a-Fe$_{55}$Co$_{30}$Hf$_{15}$ was studied in ML-DFT-r2SCAN (remark: a learned potential made the glass; the modulus is about 15% above a fully relaxed glass's), where its E-modulus equals 143 GPa. Within ML-r2SCAN+rVV10, amorphous Sn53Zn30Al17 oxide (remark: a learned potential made the glass) is found to have an E-modulus of 125 GPa. Within ML-r2SCAN+rVV10, non-crystalline Si$_{0.05}$C$_{0.79}$H$_{0.16}$ (ρ = 3.016 g/cm³) (remark: a learned potential made the glass) is found to have an E-modulus of 566 GPa. non-crystalline C$_{73}$Y$_{14}$W$_{13}$ was studied in ML-DFT-r2SCAN (remark: a learned potential made the glass; the modulus is about 15% above a fully relaxed glass's), where its E-modulus equals 145 GPa. a-Sn$_{0.9}$Ta$_{0.1}$ (ρ = 2.375 g/cm³) was studied in ML-r2SCAN+rVV10 (remark: a learned potential made the glass), where its E-modulus equals 63 GPa. non-crystalline Si$_{0.84}$Mg$_{0.12}$Y$_{0.04}$O$_{1.33}$N$_{0.35}$ was studied in ML-r2SCAN+rVV10 (remark: a learned potential made the glass), where its E-modulus equals 104 GPa. non-crystalline WO$_{3}$-Al$_{2}$O$_{3}$-TiO$_{2}$ (25.6 mol% TiO$_{2}$ and 22 mol% Al$_{2}$O$_{3}$, balance WO$_{3}$) was studied in ML-r2SCAN+rVV10 (remark: a learned potential made the glass), where its E-modulus equals 63 GPa. a-Co$_{86}$Mg$_{8}$B$_{6}$ was studied in ML-DFT-r2SCAN (remark: a learned potential made the glass; the modulus is about 15% above a fully relaxed glass's), where its E-modulus equals 140 GPa. non-crystalline ZrO$_{2}$-doped Nb$_{2}$O$_{5}$ (7.7 mol% ZrO$_{2}$) was studied in ML-r2SCAN+rVV10 (remark: a learned potential made the glass), where its E-modulus equals 66 GPa. Within ML-r2SCAN+rVV10, non-crystalline Si$_{0.85}$Ti$_{0.15}$O$_{0.96}$N$_{0.69}$ (remark: a learned potential made the glass) is found to have an E-modulus of 138 GPa. non-crystalline B$_{2}$O$_{3}$-Li$_{2}$O-SiO$_{2}$ (34.7 mol% SiO$_{2}$ and 19.8 mol% Li$_{2}$O, balance B$_{2}$O$_{3}$) was studied in ML-r2SCAN+rVV10 (remark: a learned potential made the glass), where its E-modulus equals 46.0 GPa. non-crystalline Ge$_{52}$Se$_{32}$Ga$_{12}$Si$_{4}$ was studied in ML-r2SCAN+rVV10 (remark: a learned potential made the glass), where its E-modulus equals 55 GPa. non-crystalline SiO$_{2}$-La$_{2}$O$_{3}$-ZrO$_{2}$ (19.8 mol% La$_{2}$O$_{3}$ and 8.4 mol% ZrO$_{2}$, balance SiO$_{2}$) was studied in ML-r2SCAN+rVV10 (remark: a learned potential made the glass), where its E-modulus equals 75 GPa. non-crystalline ZrO$_{2}$-SiO$_{2}$-La$_{2}$O$_{3}$ (35.8 mol% SiO$_{2}$ and 5.3 mol% La$_{2}$O$_{3}$, balance ZrO$_{2}$) was studied in ML-r2SCAN+rVV10 (remark: a learned potential made the glass), where its E-modulus equals 102 GPa. amorphous Si94Sr6 oxynitride with 26% N was studied in ML-r2SCAN+rVV10 (remark: a learned potential made the glass), where its E-modulus equals 102 GPa. non-crystalline Si$_{0.95}$Zr$_{0.05}$O$_{1.53}$N$_{0.31}$ was studied in ML-r2SCAN+rVV10 (remark: a learned potential made the glass), where its E-modulus equals 92 GPa. non-crystalline Ge$_{44}$Te$_{26}$Se$_{16}$Ga$_{14}$ was studied in ML-r2SCAN+rVV10 (remark: a learned potential made the glass), where its E-modulus equals 39.1 GPa. non-crystalline PbO/Al$_{2}$O$_{3}$-doped ZnO (9.4 mol% PbO and 4.2 mol% Al$_{2}$O$_{3}$) was studied in ML-r2SCAN+rVV10 (remark: a learned potential made the glass), where its E-modulus equals 78 GPa. non-crystalline SnO$_{2}$-Nb$_{2}$O$_{5}$-In$_{2}$O$_{3}$-HfO$_{2}$ (19.9 mol% Nb$_{2}$O$_{5}$, 17.1 mol% In$_{2}$O$_{3}$ and 6.8 mol% HfO$_{2}$, balance SnO$_{2}$) was studied in ML-r2SCAN+rVV10 (remark: a learned potential made the glass), where its E-modulus equals 109 GPa. Within ML-r2SCAN+rVV10, amorphous Si79Al10B7P4 oxide (remark: a learned potential made the glass) is found to have an E-modulus of 65 GPa. non-crystalline Nb$_{2}$O$_{5}$/Al$_{2}$O$_{3}$-doped HfO$_{2}$ (4.8 mol% Nb$_{2}$O$_{5}$ and 2.1 mol% Al$_{2}$O$_{3}$) was studied in ML-r2SCAN+rVV10 (remark: a learned potential made the glass), where its E-modulus equals 145 GPa. non-crystalline ZrO$_{2}$-MgO-ZnO (20 mol% MgO and 5 mol% ZnO, balance ZrO$_{2}$) was studied in ML-r2SCAN+rVV10 (remark: a learned potential made the glass), where its E-modulus equals 137 GPa. Within ML-r2SCAN+rVV10, non-crystalline ZrO$_{2}$-SiO$_{2}$-La$_{2}$O$_{3}$ (28.1 mol% SiO$_{2}$ and 12.4 mol% La$_{2}$O$_{3}$, balance ZrO$_{2}$) (remark: a learned potential made the glass) is found to have an E-modulus of 103 GPa. Within ML-r2SCAN+rVV10, amorphous Zn84Sb10Mg6 oxide (remark: a learned potential made the glass) is found to have an E-modulus of 96 GPa. non-crystalline Te$_{52}$As$_{31}$Si$_{17}$ was studied in ML-r2SCAN+rVV10 (remark: a learned potential made the glass), where its E-modulus equals 19.0 GPa. Within ML-r2SCAN+rVV10, non-crystalline Hf$_{0.56}$Si$_{0.26}$Al$_{0.18}$O$_{1.21}$N$_{0.47}$ (remark: a learned potential made the glass) is found to have an E-modulus of 148 GPa. Within ML-r2SCAN+rVV10, amorphous Hf76Mg13La11 oxide (remark: a learned potential made the glass) is found to have an E-modulus of 136 GPa. non-crystalline CaO-MgO-SiO$_{2}$ (28 mol% MgO and 16 mol% SiO$_{2}$, balance CaO) was studied in ML-r2SCAN+rVV10 (remark: a learned potential made the glass), where its E-modulus equals 83 GPa. non-crystalline Si$_{48}$Ge$_{31}$Se$_{21}$ was studied in ML-r2SCAN+rVV10 (remark: a learned potential made the glass), where its E-modulus equals 75 GPa. non-crystalline ZrO$_{2}$-ZnO-TiO$_{2}$ (25 mol% ZnO and 22 mol% TiO$_{2}$, balance ZrO$_{2}$) was studied in ML-r2SCAN+rVV10 (remark: a learned potential made the glass), where its E-modulus equals 127 GPa. Within ML-r2SCAN+rVV10, amorphous Zn38C50H12 at 2.448 g/cm³ (remark: a learned potential made the glass) is found to have an E-modulus of 185 GPa. a-Cu$_{59}$Si$_{26}$Ni$_{15}$ was studied in ML-DFT-r2SCAN (remark: a learned potential made the glass; the modulus is about 15% above a fully relaxed glass's), where its E-modulus equals 110 GPa.